- Ba2PdAg3In4 (space group R-3m): ML-r²SCAN estimated band gap E_g 0.00 eV
- Fe2SeS3 (space group Cm), S and Fe on each other's sites, charge: 0: ML-r²SCAN+rVV10 antisite pair formation energy (nearby sites) 4.59 eV
- orthorhombic Bi2GeO5(100)/cubic BaSnO3(100), lattice match 2: ML-r²SCAN+rVV10 with HSE06 band edges ΔE_v (Bi2GeO5 relative to BaSnO3) 0.11 eV
- Rb2CrS3 (space group C2/c), (100) surface: ML-RPBE RPBE adsorption energy of H 0.04 eV
- interface of AlAs0.0625P0.1875Sb0.75 with GaAs (substrate: In0.1875Al0.8125Sb(001)): ML-HSE06 + SOC (remark: this method failed a lab check) ΔE_c (GaAs relative to AlAs0.0625P0.1875Sb0.75) -0.92 eV
- CoH8C3SeO7 (space group C2/c): ML-r²SCAN+U effective mass of electrons 13.1 mₑ
- SmSrB4C2 (space group R-3m), (0001)-oriented surface: ML-r²SCAN work function Φ 2.72 eV
- amorphous Hf67Ti22W11 oxide: ML-r²SCAN+rVV10 (remark: a learned potential made the glass) volumetric mass density 7.90 g/cm³
- calcium thiocyanate (space group C2/c), Ru substituting for Ca (Ru_{Ca}): ML-r²SCAN with HSE06 band edges (remark: further charges may be stable) trap level E_t − E_v (−1/0) 2.97 eV
- TiS2/ML BiOI junction: ML-r²SCAN+rVV10 energy per unit area to separate the interface into unrelaxed slabs 0.23 J m⁻²
- Pd2Lu2O7 (space group Fd-3m): ML-r²SCAN ΔE_f -2.14 eV/atom
- hexagonal WS2(0001) with a tetragonal W5Si3(110) overlayer: ML-r²SCAN+rVV10 (remark: this method failed a lab check) work of separation per unit area 1.02 J m⁻²
- TiCaTeO6 (space group P312): ML-r²SCAN effective mass of electrons 0.98 mₑ
- a-SiO2-SrO-Nb2O5 (33 mol% SrO and 6.4 mol% Nb2O5, balance SiO2): ML-r²SCAN+rVV10 (remark: a learned potential made the glass) Young's modulus 62 GPa
- Co(0001) on top of IrO2(110): ML-r²SCAN+rVV10 (remark: this method failed a lab check) interface separation energy 2.90 J m⁻²
- Ga(010) on top of YTaO4(−111): ML-r²SCAN+rVV10 with HSE06 band edges electron Schottky barrier 1.60 eV
- Fe5Ga3Si4Sb (space group C2/m): ML-r²SCAN shear modulus of elasticity 82 GPa
- face-centered cubic strontium, Mo in dilute solid solution: ML-r²SCAN E_sol relative to the pure solute element 2.16 eV
- AgAlP2Se6 bilayer: ML-r²SCAN+rVV10 (remark: this method failed a lab check) separation energy per unit area 0.257 J m⁻²
- PdNd2O4 (space group I4/mmm): ML-r²SCAN ΔE_f -2.72 eV/atom
- thallium(I) hexafluoroantimonate (space group Pmma): ML-r²SCAN hole effective mass 3.18 mₑ
- Mg0.1875Zn0.8125O/In0.125Ga0.875N on In0.125Ga0.875N(0001): ML-HSE06 + SOC (remark: this method failed a lab check) ΔE_v (Mg0.1875Zn0.8125O relative to In0.125Ga0.875N) -0.20 eV
- AlGa2InO6 (space group P21/c), In monovacancy (V_{In}): ML-r²SCAN with HSE06 band edges (remark: further charges may be stable) trap level E_t − E_v (−1/0) 1.61 eV
- a-Si0.74La0.16Al0.1O0.94N0.62: ML-r²SCAN (remark: a learned potential made the glass) estimated gap with tail states 3.25 eV